Estimates from a network trained on simulations (not calculations)

Compound	Space group	System	Theory	Remark	Result
SrZrO3/La0.5Bi0.5ScO3 on LaLuO3(001)	-	-	an ML model of a dielectric-dependent hybrid+SOC	this method failed a lab check	CBO (La0.5Bi0.5ScO3 − SrZrO3) -1.0 eV
Si0.75Nb0.25O0.692N0.955 glass	-	-	ML-r²SCAN+rVV10	a learned potential made the glass	density 3.5 g/cm3
87TeO2–13BaO glass (mol%)	-	-	ML-r²SCAN+rVV10	a learned potential made the glass	density 5.5 g/cm3
Y2GaAs	Cmcm	(001) surface	ML-DFT (r2SCAN)	-	r²SCAN adsorption energy of N -1.3 eV
Cs2SnBi2	Ibam	-	ML-r²SCAN+rVV10	-	shear modulus μ 5 GPa
49.5ZrO2–47.4BaO–3.1Ta2O5 glass (mol%)	-	-	ML-r²SCAN with HSE06's shift	a learned potential made the glass; this method failed a lab check	predicted Tauc gap 5.1 eV
Si11Ga4Se64Te21 glass	-	-	an ML model of a learned potential	-	density 4.3 g/cm3
C12H12Br2N2Zn	P21	-	ML-DFT (r2SCAN)	-	isotropic average of the lattice thermal conductivity tensor at 300 K without isotopic disorder (phonon Boltzmann equation, r2SCAN meta-GGA) 1.0 W/mK
β-Al0.75In0.5Ga0.75O3/β-Al1.25In0.25Ga0.5O3 heterostructure, strained to β-Ga2O3 (010)	-	-	an ML model of a dielectric-dependent hybrid+SOC	this method failed a lab check	CBO (β-Al1.25In0.25Ga0.5O3 − β-Al0.75In0.5Ga0.75O3) 0.8 eV
Mg2HfVO6	P1	-	ML-r²SCAN+U and HSE06	-	static k value 20
Al13Ge3	Pm-3m	-	ML-DFT-PBEsol	-	bulk resistivity at room temperature 7 uOhm cm
Ge37Si7Se56 glass	-	-	ML-r²SCAN+D3	a learned potential made the glass	predicted E_g (without band tails) 1.7 eV
DyCuIn	P-62m	-	ML-DFT-PBEsol	-	bulk modulus 88 GPa
V3Ni on amorphous ZrO2 with 7 O/nm² between them	-	-	ML-DFT (r2SCAN)	a learned potential made the glass	unrelaxed work of separation 3.1 J/m^2
Pd3Te2(010) [Cmcm]/Ag2SiS3(001) [P2_1/c] contact	-	-	ML-r²SCAN+rVV10 with HSE06 band edges	this method failed a lab check	n-type Schottky barrier 1.3 eV
CsDySe4	P4/nbm	Br on the Se site	ML-DD-RSH-CAM	further charges may be stable; 4f levels left out	acceptor ionization energy (0/1−) 0.6 eV
Ga0.3125Al0.6875P/GaAs heterostructure, strained to GaAs (001)	-	-	ML-HSE06+SOC	this method failed a lab check	VBO (Ga0.3125Al0.6875P − GaAs) -0.7 eV
CaCr3AsP2O13	P-1	-	ML-r²SCAN+U and HSE06	-	static k value 11
NaZnAl2N3	Pcca	-	ML-hybrid DFT (HSE06)	-	predicted band gap E_g 3.1 eV
Tl3PO4	P6_3	-	ML-DFT (r2SCAN)	-	high-frequency dielectric constant 4.2
YZr6Al3Cu17Ag3	Pm	-	ML-DFT (r2SCAN)	-	predicted band gap E_g 0.0 eV
Ba0.5Pb0.5TiO3/NaTa0.5Sb0.5O3 heterostructure, strained to Ba0.5Pb0.5Zr0.5Ge0.5O3 (001)	-	-	an ML model of a dielectric-dependent hybrid+SOC	this method failed a lab check	VBO (Ba0.5Pb0.5TiO3 − NaTa0.5Sb0.5O3) 1.2 eV
RbHoSe2(0001) [R-3m]/YNiBi(110) [F-43m] heterojunction	-	-	ML-r²SCAN+rVV10 with HSE06 band edges	4f levels left out	VBO (RbHoSe2 − YNiBi) -0.1 eV
P63/mmc YSF(10-10) on Fm-3m Rb2Te(110), fit 2	-	-	ML-r²SCAN+rVV10 with HSE06 band edges	-	VBO (YSF − Rb2Te) -1.6 eV